Machine-learning estimates for known or invented materials (not first-principles results)

With ML-DFT (r2SCAN), we obtain for the (101) face of V$_2$CoPt$_9$ (P4/mmm, tetragonal) an electron work function of 4.9 eV.

With ML-DFT (r2SCAN), we obtain for V$_2$In$_3$Ga$_6$Co$_3$W$_2$O$_{28}$ (P$\bar{1}$, triclinic) a m$_e$* of 6 m_0.

Calculations on Sr2Ac2O2Te3 (C2/m) with ML-hybrid DFT (HSE06) yield an electronic contribution to the dielectric constant of 5.5.

With ML-r²SCAN+rVV10, we obtain for Ag3SmTe3 (R-3) a m$_e$* of 0.4 m_0.

Calculations on CdGeAs$_2$ (100) [I$\bar{4}$2d]/AlP (100) [F$\bar{4}$3m], lattice match 4 with ML-r²SCAN+rVV10 with HSE06 band edges yield an E$_v$(CdGeAs$_2$) - E$_v$(AlP) of 1.1 eV.

With ML-hybrid DFT (HSE06), we obtain for SnN4H2O4·3H2O (P-1) an estimated band gap E$_g$ of 5.1 eV.

Calculations on GaAs0.5Sb0.5/In0.9375Ga0.0625As on GaAs(001) with ML-HSE06 + spin-orbit coupling (remark: this method failed a lab check) yield an E$_v$(GaAs$_{0.5}$Sb$_{0.5}$) - E$_v$(In$_{0.9375}$Ga$_{0.0625}$As) of 0.3 eV.

With ML-r²SCAN+rVV10, we obtain for P63/mmc Nb4AlC3(0001) on P-4m2 InGaSb2(100) [zincblende (110)] (remark: this method failed a lab check) a separation work of 2.5 J/m2.

With ML-DFT (r2SCAN), we obtain for K$_2$SbF$_5$ (potassium pentafluoroantimonate) (P2$_1$/c, monoclinic) a hole effective mass m$_h$* of 11 m_0.

Calculations on Th$_2$Ga$_4$NiIr$_3$Rh (P4/nmm, tetragonal) with ML-DFT (r2SCAN) yield an estimated band gap E$_g$ of 0.0 eV.

With ML-DFT (r2SCAN), we obtain for the (110) face of Ba$_3$Tm$_{26}$In$_4$Au$_3$ (I$\bar{4}$3m, cubic) an electron work function of 3.1 eV.

With ML-DFT (r2SCAN), we obtain for BaMo$_2$O$_4$(AsO$_4$)$_2$ (P2$_1$/c, monoclinic) a ΔH$_f$ of -2.0 eV/atom.

Calculations on a film of Ag$_3$Zn on Al$_2$O$_3$ with ML-DFT (r2SCAN) (remark: a learned potential made the glass; this method failed a lab check) yield a metal gate effective work function of 4.0 eV.

With ML-r²SCAN+rVV10, we obtain for NiAl (110) deposited on Ti-terminated Ti$_2$AlC (0001) (211 MAX type) (remark: this method failed a lab check) an ideal work of separation (W$_{sep}$) of 4.3 J/m2.

Calculations on a Sc$_2$C (0001) [P$\bar{3}$m1]/ZnTiO$_3$ (0001) [R$\bar{3}$] stack with ML-r²SCAN+rVV10 with HSE06 band edges (remark: this method failed a lab check) yield an n-type barrier height of 0.4 eV.

Calculations on β-Al$_{0.5}$In$_{0.25}$Ga$_{1.25}$O$_3$/β-Al$_{1.25}$In$_{0.5}$Ga$_{0.25}$O$_3$ on a (001) β-Al$_{1.25}$In$_{0.25}$Ga$_{0.5}$O$_3$ substrate with an ML model of a dielectric-dependent hybrid + spin-orbit coupling (remark: this method failed a lab check) yield an E$_v$(β-Al$_{0.5}$In$_{0.25}$Ga$_{1.25}$O$_3$) - E$_v$(β-Al$_{1.25}$In$_{0.5}$Ga$_{0.25}$O$_3$) of 0.2 eV.

Calculations on BiO6Sc2Y (Pmc21) with ML-r²SCAN+U yield an estimated band gap E$_g$ of 3.6 eV.

Calculations on Pm-3m Ti3AlC(100) on Fm-3m MgS(100) with ML-r²SCAN+rVV10 with HSE06 band edges (remark: this method failed a lab check) yield an n-type barrier height of 0.7 eV.

With ML-r²SCAN+U, we obtain for SrAlV2InF10 (P312) an estimated band gap E$_g$ of 2.3 eV.

Calculations on LiCo$_4$AlO$_8$ (P312, trigonal) with ML-r²SCAN+U yield a hole effective mass m$_h$* of 6 m_0.

With ML-DFT (r2SCAN), we obtain for Sr$_4$AuSn (C2/c, monoclinic) a plasma frequency of 2.0 eV.

With ML-DFT (r2SCAN), we obtain for a neutral Ag vacancy defect ($\mathrm{v_{Ag}}$) in Sr$_{20}$Ag$_{33}$ (Immm, orthorhombic) (Ag-rich chemical potentials) a formation energy of 0.3 eV.

With ML-DFT (r2SCAN), we obtain for Sc$_3$FeBi$_4$Mo$_4$O$_{24}$ (P$\bar{3}$1c, trigonal) a shear modulus of elasticity of 48 GPa.

With ML-r²SCAN, quasi-harmonic to first order, we obtain for Co2FeIn (Fm-3m) a direction-averaged linear expansion coefficient α$_L$(300 K) computed with the r2SCAN functional of 13 ppm/K.

Calculations on B-doped Pd at 750 K with ML-DFT (r2SCAN) yield a grain-boundary segregation free energy ΔG$_{seg}$ of -0.3 eV.

With ML-r²SCAN+rVV10, we obtain for Pnnm Ti2Se(100) on R-3m B6O(01-12) (remark: this method failed a lab check) a separation work of 3.5 J/m2.

With ML-DFT (r2SCAN), we obtain for Fr$_2$GeF$_6$ (R$\bar{3}$, rhombohedral) a hole effective mass m$_h$* of 26 m_0.

With ML-r²SCAN with HSE06 band edges, we obtain for Ge on the Sb site ($\mathrm{Ge_{Sb}}$) in MgTa$_2$Ir$_3$Sb$_3$ (Cc, monoclinic) (remark: further charges may be stable) a trap level E$_t$ − E$_v$ (0/-) of 0.0 eV.

With ML-DFT (r2SCAN), we obtain for tungsten bismuth tellurium oxide glass (Bi/(W+Bi+Te) = 0.42, Te/(W+Bi+Te) = 0.06) (remark: a learned potential made the glass) a static dielectric constant of 18.

With ML-r²SCAN+U and HSE06, we obtain for K$_2$NiF$_5$ (P2$_1$2$_1$2$_1$, orthorhombic) an electronic contribution to the dielectric constant of 2.2.

Calculations on YAg on InGaAs$_2$ (110) with ML-DFT (r2SCAN) yield an energy per unit interface area of -1.5 J/m2.

Calculations on amorphous Al48Sc31Si21 oxide with an ML model of a learned potential yield a density (d) of 3.0 g/cm^3.